Machine-learning estimates, not calculations

Within ML-estimated HSE06, one Lu atom in place of a host Hf atom adjacent to substitutional Lu on the Hf site in ferroelectric orthorhombic HfO2 is found to have a binding energy (positive if they attract) (Lu_Hf(0) + Lu_Hf(+1) → Lu_Hf–Lu_Hf(+1)) of 0.75 eV.
Ca on Al's site next to F on O's site in sapphire (Al2O3) was studied in ML-predicted HSE06 (remark: shallow levels aren't counted), where its thermodynamic 0/-2 level above the valence band equals 7.73 eV.
Within ML-estimated HSE06, Zn_i(0) in Ga2O3 [C2/m] (β-phase) is found to have a rate-limiting migration barrier of 0.44 eV.
Within ML-estimated HSE06, an extra Na atom between lattice sites with Au substituting for Si as its nearest neighbour in zinc-blende SiC is found to have a binding energy in the neutral charge state of 2.42 eV.